monoclinic Cs8Al2O7 (P2_1/c) was studied in ML-r2SCAN+rVV10, where its G equals 11.8 GPa.

Within ML-DFT-r2SCAN, trigonal Rb2H (P-3m1) is found to have a G of 3.60 GPa.

Within ML-r2SCAN+rVV10, trigonal VZn3Hg2Bi4 (P-3m1) is found to have a G of 12.2 GPa.

Within ML-DFT (LDA), BaAg2SnGe (P4/nmm) is found to have a G of 29.3 GPa.

hexagonal IrNi3 (P6_3/mmc) was studied in ML-DFT-PBEsol, where its G equals 85 GPa.

Within ML-DFT-r2SCAN, tetragonal Al3Zr8O16 (P-4m2) is found to have a G of 100 GPa.

MgZn2Cl6 (Pmmn) was studied in ML-r2SCAN+rVV10, where its G equals 9.9 GPa.

tetragonal Al2Ga2Co3Si2Ru (I4mm) was studied in ML-DFT-r2SCAN, where its G equals 97 GPa.

Within ML-DFT-r2SCAN, tetragonal Cu3AgSe4 (P4/m) is found to have a G of 9.8 GPa.

Within ML-DFT-r2SCAN, rhombohedral Sc4Cu2AuAl (R-3m) is found to have a G of 41.6 GPa.

Within ML-DFT-r2SCAN, tetragonal ordered Ga0.2Al0.8As (I-4) is found to have a G of 44.9 GPa.

Within ML-r2SCAN+rVV10, Te3Pt2N10O38 (C2/c) is found to have a G of 9.8 GPa.